Values estimated by a neural network for known or invented materials:

CaC12 (space group P6/mmm, #191)
functional: ML-r2SCAN+rVV10
predicted band gap: 0.00 eV

K2Pu2Mn2S3O9 (space group P312)
functional: ML-DFT-r2SCAN
hole mass: 7.2 m_e

C8H10Ga2Cl4N6O2Pd (space group P-1, #2)
functional: ML-DFT-HSE06
predicted band gap: 4.15 eV

ScZn2(114) (space group I41/amd, #141)
functional: ML-DFT-r2SCAN
work function: 3.91 eV

Ge4Se9 (space group Pca21, #29), As-on-Se substitution
functional: ML-DFT-HSE06
remark: further charges may be stable
transition level above valence band (+1/0): 0.77 eV

K(110) on TiSi2(010) (C49 structure)
functional: ML-r2SCAN+rVV10
remark: this method failed a lab check
work of separation: 0.94 J/m²

LiTaW2ON4 (space group P-6c2, #188)
functional: ML-DFT-HSE06
predicted band gap: 1.00 eV

Cu3TaTeS3 (space group R3m, #160), interstitial Cu diffusion, ion charge: 1, path: the easiest
functional: ML-r2SCAN on a learned potential's paths
migration barrier: 0.22 eV

ordered LaMgZnHgAs1.5P1.5 (space group P63/mmc, #194)
functional: ML-DFT-r2SCAN
electronic permittivity: 13.4

ordered Ba1.5Ca0.5HfPbSe4 (space group P4/mmm, #123)
functional: ML-DFT-r2SCAN
bulk modulus: 54 GPa

Sm2MoO6 (space group I-42m)
functional: ML-DFT-HSE06
remark: without LO-TO splitting
highest zone-center phonon: 937 cm-1

Cu3SiSe3 (space group R-3), (10-17) surface, from the bulk band edges
functional: ML-DFT-HSE06
ionization potential: 5.64 eV

film of Ca2ZnN2 (001) on CaSb2O6 (10-12)
functional: ML-r2SCAN+rVV10
remark: this method failed a lab check
work of separation: 1.44 J/m²

Mo/AlGaN2 (000-1) interface
functional: ML-r2SCAN with HSE06 band edges
remark: this method failed a lab check
electron barrier: 1.90 eV

Fm-3m ZrC(100) on P4/mmm TiAlN2(001) [rock salt (100)]
functional: ML-r2SCAN+rVV10
remark: this method failed a lab check
work of separation: 2.39 J/m²

CaCr3Bi2(20-1) (space group C2/m, #12)
functional: ML-DFT-r2SCAN
adsorption energy of H by r2SCAN: -0.10 eV